Surrogate-model predictions

ML-estimated HSE06 run on polar orthorhombic HfO2, nearest-neighbor pair of a Cr_i interstitial and a Co atom at an interstitial site (remark: shallow levels aren't counted) finished: +3/+2 level below the conduction band minimum = 3.22 eV